Machine-learning estimates, not calculations

surrogate HSE06 gives interstitial K neighboring a Si vacancy (K_i–V_Si) in alpha-quartz SiO2 in P3221 (remark: shallow levels aren't counted) a transition level ε(1−/2−) measured from the VBM of 4.85 eV.

ML-HSE06 gives Nb on Al's site next to interstitial H in wurtzite AlN in P63mc (remark: shallow levels aren't counted) a transition level ε(0/1−) measured from the VBM of 4.61 eV.

ML-HSE06 gives a Ta atom occupying a Ga lattice site neighboring a P atom occupying an O lattice site (Ta_Ga–P_O) in beta-Ga2O3 in C2/m (remark: shallow levels aren't counted) a transition level ε(1+/0) measured from the VBM of 3.85 eV.

ML-estimated HSE06 predicts that a N atom occupying an O lattice site neighboring a Cl atom occupying an O lattice site (N_O–Cl_O) in anatase (TiO2) (remark: shallow levels aren't counted) has a transition level ε(6+/0) measured from the VBM of 2.06 eV.

ML-predicted HSE06 gives a vacancy of O next to interstitial Li in monoclinic HfO2 in P21/c (remark: shallow levels aren't counted) a transition level ε(1+/0) measured from the VBM of 4.76 eV.

ML-predicted HSE06 gives interstitial Fe neighboring a Sc atom occupying an Al lattice site (Fe_i–Sc_Al) in AlAs (remark: shallow levels aren't counted) a transition level ε(2+/1+) measured from the VBM of 0.18 eV.

estimated HSE06 gives interstitial K neighboring substitutional S (K_i–S_Si) in Si (remark: shallow levels aren't counted) a transition level ε(1+/0) measured from the VBM of 1.06 eV.

ML-HSE06 gives Ti on Si's site next to interstitial C in 4H-SiC in P63mc (remark: shallow levels aren't counted) a transition level ε(2+/1+) measured from the VBM of 0.94 eV.

estimated HSE06 gives Al on Si's site next to In on Zr's site in ZrSiO4 in I41/amd (remark: shallow levels aren't counted) a transition level ε(0/1−) measured from the VBM of 0.82 eV.

ML-estimated HSE06 gives a Si atom occupying a Te lattice site neighboring a S atom occupying a Te lattice site (Si_Te–S_Te) in CdTe (remark: shallow levels aren't counted) a transition level ε(0/2−) measured from the VBM of 0.78 eV.

ML-HSE06 gives interstitial Cr neighboring a C atom occupying a Ti lattice site (Cr_i–C_Ti) in antiferrodistortive TiSrO3 (remark: shallow levels aren't counted) a transition level ε(3+/2+) measured from the VBM of 1.67 eV.

ML-estimated HSE06 gives Si on O's site next to interstitial O in InGaZnO4 in P2/m (an ordered alloy) (remark: shallow levels aren't counted) a transition level ε(2+/0) measured from the VBM of 2.35 eV.

ML-HSE06 predicts that Te on N's site next to interstitial H in wurtzite GaN in P63mc (remark: shallow levels aren't counted) has a transition level ε(2+/0) measured from the VBM of 2.15 eV.

estimated HSE06 predicts that interstitial C neighboring antisite Se on the Zn sublattice (C_i–Se_Zn) in ZnSe (remark: shallow levels aren't counted) has a transition level ε(1+/0) measured from the VBM of 0.67 eV.

ML-predicted HSE06 predicts that a Zn atom occupying a La lattice site neighboring a Cd atom occupying a La lattice site (Zn_La–Cd_La) in hexagonal La2O3 in P-3m1 (remark: shallow levels aren't counted) has a transition level ε(0/2−) measured from the VBM of 1.09 eV.

estimated HSE06 gives C on Hf's site next to In on Zr's site in HfZrO4 in Pc (an ordered alloy) (remark: shallow levels aren't counted) a transition level ε(3−/5−) measured from the VBM of 5.09 eV.

estimated HSE06 predicts that a Mg atom occupying a Zr lattice site neighboring a Ba atom occupying a Zr lattice site (Mg_Zr–Ba_Zr) in monoclinic ZrO2 (remark: shallow levels aren't counted) has a transition level ε(2−/4−) measured from the VBM of 2.48 eV.

ML-HSE06 predicts that a Sc atom occupying a Si lattice site neighboring an O atom occupying a N lattice site (Sc_Si–O_N) in beta-Si3N4 (remark: shallow levels aren't counted) has a transition level ε(2−/4−) measured from the VBM of 5.72 eV.

ML-estimated HSE06 predicts that a Sn atom occupying an Al lattice site neighboring a B atom occupying an Al lattice site (Sn_Al–B_Al) in α-Al2O3 (remark: shallow levels aren't counted) has a transition level ε(1+/1−) measured from the VBM of 5.53 eV.

estimated HSE06 gives C on Ge's site next to Lu on Ge's site in zinc-blende SiGe in F-43m (an ordered alloy) (remark: shallow levels aren't counted) a transition level ε(1+/0) measured from the VBM of 0.14 eV.

ML-HSE06 gives Ag on Zn's site next to interstitial Cr in wurtzite ZnO in P63mc (remark: shallow levels aren't counted) a transition level ε(2+/1+) measured from the VBM of 0.92 eV.

ML-predicted HSE06 gives a W atom occupying a Be lattice site neighboring a Ti atom occupying a Be lattice site (W_Be–Ti_Be) in wurtzite BeO (remark: shallow levels aren't counted) a transition level ε(2−/3−) measured from the VBM of 8.96 eV.

surrogate HSE06 predicts that a Ta atom occupying a Ga lattice site neighboring a Hf atom occupying a Ga lattice site (Ta_Ga–Hf_Ga) in GaP (remark: shallow levels aren't counted) has a transition level ε(3+/2+) measured from the VBM of 0.44 eV.

ML-predicted HSE06 predicts that a S vacancy neighboring a Si atom occupying a Mo lattice site (V_S–Si_Mo) in molybdenite (MoS2) in P63/mmc (remark: shallow levels aren't counted) has a transition level ε(0/1−) measured from the VBM of 0.18 eV.